rhombohedral Th₄O₉ [No. 148], evaluated at temperature T = 300 K by ML-r²SCAN+rVV10 → wave-like tunneling share of κL in percent 8.5
rhombohedral Li₂Cd₃Br₈ [No. 166], evaluated at temperature T = 300 K by ML-r²SCAN+U → wave-like tunneling share of κL in percent 16.4
monoclinic Ba₂Ti₄O₉F₂ [No. 12], evaluated at temperature T = 300 K by ML-r2SCAN meta-GGA → wave-like tunneling share of κL in percent 19.7
monoclinic MgCaSi₂O₆ [No. 15], evaluated at temperature T = 300 K by ML-r²SCAN+U → wave-like tunneling share of κL in percent 7.3
cubic CdAc₂Se₄ [No. 227], evaluated at temperature T = 300 K by ML-r2SCAN meta-GGA → wave-like tunneling share of κL in percent 7.2
orthorhombic HfCaS₃ [No. 62], evaluated at temperature T = 300 K by ML-r²SCAN+rVV10 → wave-like tunneling share of κL in percent 12.1
hexagonal Na₅AgAs₂ [No. 194], evaluated at temperature T = 300 K by ML-r2SCAN meta-GGA → wave-like tunneling share of κL in percent 15.6
trigonal Sr₃Ga₂WO₉ [No. 164], evaluated at temperature T = 300 K by ML-r2SCAN meta-GGA → wave-like tunneling share of κL in percent 14.0
monoclinic MgNiTi₂O₆ [No. 15], evaluated at temperature T = 300 K by ML-r²SCAN+U → wave-like tunneling share of κL in percent 5.1
triclinic ZnAl₂Te₂Se₂ [No. 1], evaluated at temperature T = 300 K by ML-r²SCAN+rVV10 → wave-like tunneling share of κL in percent 0.5
orthorhombic Ag₂GeS₃ [No. 44], evaluated at temperature T = 300 K by ML-r2SCAN meta-GGA → wave-like tunneling share of κL in percent 20.5
monoclinic BaSrSiTe₂S₂ [No. 11], evaluated at temperature T = 300 K by ML-r²SCAN+rVV10 → wave-like tunneling share of κL in percent 12.3
CCr2TiO6 [R3], at 300 K by ML-r²SCAN+U → wave-like tunneling share of κL in percent 3.0
monoclinic Cu₂(PS₄)(SH) [No. 14], evaluated at temperature T = 300 K by ML-r2SCAN meta-GGA → wave-like tunneling share of κL in percent 25.4
tetragonal Ag₂Au₂RuS₄ [No. 121], evaluated at temperature T = 300 K by ML-r2SCAN meta-GGA → wave-like tunneling share of κL in percent 11.0
orthorhombic ZnTeO₄ [No. 74], evaluated at temperature T = 300 K by ML-r²SCAN+U → wave-like tunneling share of κL in percent 5.0
tetragonal Cu₂NbO₆ [No. 136], evaluated at temperature T = 300 K by ML-r²SCAN+U → wave-like tunneling share of κL in percent 9.5
trigonal Na₂PtF₆ [No. 150], evaluated at temperature T = 300 K by ML-r2SCAN meta-GGA → wave-like tunneling share of κL in percent 33.5
K2CaV2O7 [P-1], at 300 K by ML-r2SCAN meta-GGA → wave-like tunneling share of κL in percent 44.9
CsAgGa2Te4 [I-4], at 300 K by ML-r²SCAN+rVV10 → wave-like tunneling share of κL in percent 13.4
tetragonal In₂TeS₂ [No. 109], evaluated at temperature T = 300 K by ML-r²SCAN+rVV10 → wave-like tunneling share of κL in percent 4.5
orthorhombic ordered NaAgGeSe₁.₅S₁.₅ [No. 36], evaluated at temperature T = 300 K by ML-r2SCAN meta-GGA → wave-like tunneling share of κL in percent 37.2
tetragonal Sc₂MoTeO₈ [No. 139], evaluated at temperature T = 300 K by ML-r2SCAN meta-GGA → wave-like tunneling share of κL in percent 15.7
Gd2SiO4(CO3) [P-1], at 300 K by ML-r2SCAN meta-GGA → wave-like tunneling share of κL in percent 11.9
orthorhombic LuSb₂PPb₄O₁₂ [No. 40], evaluated at temperature T = 300 K by ML-r²SCAN+U → wave-like tunneling share of κL in percent 47.4
MgRh2Se4 [Fd-3m], at 300 K by ML-r2SCAN meta-GGA → wave-like tunneling share of κL in percent 1.9
monoclinic Ca₃Pd₂O₆ [No. 15], evaluated at temperature T = 300 K by ML-r2SCAN meta-GGA → wave-like tunneling share of κL in percent 11.7
orthorhombic NaEuO₂ [No. 62], evaluated at temperature T = 300 K by ML-r2SCAN meta-GGA → wave-like tunneling share of κL in percent 9.5
RbCdBr3 [Pmc21], at 300 K by ML-r²SCAN+rVV10 → wave-like tunneling share of κL in percent 27.5
monoclinic Cr₂VS₄ [No. 12], evaluated at temperature T = 300 K by ML-r2SCAN meta-GGA → wave-like tunneling share of κL in percent 0.9
monoclinic MgMo₂O₂(P₂O₇)₂ [No. 14], evaluated at temperature T = 300 K by ML-r²SCAN+U → wave-like tunneling share of κL in percent 27.5